ML-r2SCAN+U shifted to the HSE06 gap gives Mg3ZnO4 (Pmmm) a photon energy at which the direct absorption coefficient reaches 1 μm⁻¹ of 5.67 eV.

ML-r2SCAN+rVV10 gives As4H14C15S4N (P-1) a K/G of 1.97.

ML-r2SCAN+U+rVV10 predicts that Tl6MnBr8 (Fm-3m) has an atomic volume of 36.4 Å^3/atom.

ML-r2SCAN gives ZrZn2N3 (P4/mmm) a mean sound velocity vm of 3.56 km s⁻¹.

ML-r2SCAN predicts that SrCuZnBi (F-43m) has an ε2 at 633 nm of 22.3.

ML-r2SCAN+rVV10 gives Na2Sn3S4 (R-3m) an atomisation energy per atom including spin-orbit effects of 3.47 eV atom⁻¹.

ML-r2SCAN+rVV10 gives MgTe2Se6 (C2/m) an ε2 at 3 eV excluding the intraband (Drude) term of 19.0.

ML-r2SCAN+U and HSE06 gives BaCuO2 (P3_121) a max. longitudinal piezo voltage constant g of 76 mV m/N.